Surrogate-model predictions

1. HfZrO<sub>4</sub> (space group #7), phosphorus-phosphorus pair (P<sub>O</sub>–P<sub>Zr</sub>), ordered alloy phase: ML-predicted HSE06 hybrid DFT (remark: shallow levels aren't counted) (0/+2) charge transition level above the VBM 2.59 eV
2. bixbyite In<sub>2</sub>O<sub>3</sub>, arsenic-calcium pair (As<sub>O</sub>–Ca<sub>In</sub>): ML-predicted HSE06 hybrid DFT (remark: shallow levels aren't counted) (-1/0) charge transition level above the VBM 2.52 eV
3. monoclinic HfO<sub>2</sub> (space group #14), indium-silicon pair (In<sub>Hf</sub>–Si<sub>O</sub>): ML-predicted HSE06 hybrid DFT (remark: shallow levels aren't counted) (+1/+3) charge transition level above the VBM 2.93 eV
4. hafnon (HfSiO<sub>4</sub>), fluorine-sodium pair (F<sub>O</sub>–Na<sub>Si</sub>): ML-HSE06 hybrid DFT (remark: shallow levels aren't counted) (-2/-1) charge transition level above the VBM 2.25 eV
5. ZnSe, beryllium-tellurium pair (Be<sub>Zn</sub>–Te<sub>Se</sub>): estimated HSE06 hybrid DFT (remark: shallow levels aren't counted) (0/+2) charge transition level above the VBM 0.07 eV
6. monoclinic ZrO2 (space group P21/c), Ga on Zr's site next to interstitial Fe: ML-predicted HSE06 hybrid DFT (remark: shallow levels aren't counted) (-1/0) charge transition level above the VBM 4.01 eV
7. 2H-WS<sub>2</sub>, nickel-vacancy pair (Ni<sub>W</sub>–V<sub>W</sub>): estimated HSE06 hybrid DFT (remark: shallow levels aren't counted) (-1/0) charge transition level above the VBM 0.28 eV
8. zinc-blende ZnS, sodium-tungsten pair (Na<sub>Zn</sub>–W<sub>Zn</sub>): ML-estimated HSE06 hybrid DFT (remark: shallow levels aren't counted) (0/+1) charge transition level above the VBM 1.96 eV